Predictions of a model fitted to DFT for possibly hypothetical materials (not first-principles results):

When the Bi(0001)/CdF2(111) interface is calculated with ML-r2SCAN+rVV10 (remark: this method failed a lab check), the work of separation is 0.4 J/m².
When the Pd(111)/MgO(110) interface is calculated with ML-r2SCAN+rVV10 (remark: this method failed a lab check), the work of separation is 2.0 J/m².
We ran ML-r2SCAN+rVV10 on CuZn(110) on HfSi(111) (FeB structure) (remark: this method failed a lab check) and found that its work of separation is 2.7 J/m².
We ran ML-r2SCAN+rVV10 on Y(0001) on Y2SiO5(001) (X2 oxyorthosilicate structure) (remark: this method failed a lab check) and found that its work of separation is 1.6 J/m².
When the RuAl(110)/ZrN(001) interface is calculated with ML-r2SCAN+rVV10 (remark: this method failed a lab check), the work of separation is 3.1 J/m².
When the Ca(111)/PbWO4(001) interface is calculated with ML-r2SCAN+rVV10 (remark: this method failed a lab check), the work of separation is 1.9 J/m².
When the Ag(001)/ZnWO4(010) interface is calculated with ML-r2SCAN+rVV10 (remark: this method failed a lab check), the work of separation is 0.7 J/m².
We ran ML-r2SCAN+rVV10 on Pt(001) on RuSi(110) (caesium chloride structure) (remark: this method failed a lab check) and found that its work of separation is 4.5 J/m².
We ran ML-r2SCAN+rVV10 on the Pb(111)/YB6(111) interface (remark: this method failed a lab check) and found that its work of separation is 0.8 J/m².
When Ni(001) on LaGaO3(100) (orthorhombic perovskite structure) is calculated with ML-r2SCAN+rVV10 (remark: this method failed a lab check), the work of separation is 1.9 J/m².
When the RuAl(110)/YVO4(110) interface is calculated with ML-r2SCAN+rVV10 (remark: this method failed a lab check), the work of separation is 1.1 J/m².
We ran ML-r2SCAN+rVV10 on the Rh(001)/WO3(001) interface (remark: this method failed a lab check) and found that its work of separation is 1.0 J/m².
When the V(110)/PbWO4(101) interface is calculated with ML-r2SCAN+rVV10 (remark: this method failed a lab check), the work of separation is 1.9 J/m².
When the Cu(111)/C49-structured TiSi2(010) interface is calculated with ML-r2SCAN+rVV10 (remark: this method failed a lab check), the work of separation is 3.0 J/m².
We ran ML-r2SCAN+rVV10 on the In(101)/NbB(010) interface (remark: this method failed a lab check) and found that its work of separation is 3.0 J/m².
When Ga(010) on Ti-ended TiB2(0001) (aluminium diboride structure) is calculated with ML-r2SCAN+rVV10 (remark: this method failed a lab check), the work of separation is 3.8 J/m².
When the Ru(0001)/Re-terminated ReB2(0001) interface is calculated with ML-r2SCAN+rVV10 (remark: this method failed a lab check), the work of separation is 5.7 J/m².
When the Be(0001)/LiNbO3(11−20) interface is calculated with ML-r2SCAN+rVV10 (remark: this method failed a lab check), the work of separation is 1.2 J/m².
When the Os(0001)/AlF3(01−12) interface is calculated with ML-r2SCAN+rVV10 (remark: this method failed a lab check), the work of separation is 0.5 J/m².
When the Pb(001)/YVO4(110) interface is calculated with ML-r2SCAN+rVV10 (remark: this method failed a lab check), the work of separation is 0.3 J/m².
We ran ML-r2SCAN+rVV10 on Pd(001) on MgF2(101) (rutile structure) (remark: this method failed a lab check) and found that its work of separation is 0.6 J/m².
We ran ML-r2SCAN+rVV10 on the Ce(111)/NbC(001) interface (remark: this method failed a lab check) and found that its work of separation is 2.7 J/m².
When the Co(0001)/YSi(111) interface is calculated with ML-r2SCAN+rVV10 (remark: this method failed a lab check), the work of separation is 3.0 J/m².
When the Mo(110)/Mo-terminated MoB2(0001) interface is calculated with ML-r2SCAN+rVV10 (remark: this method failed a lab check), the work of separation is 5.6 J/m².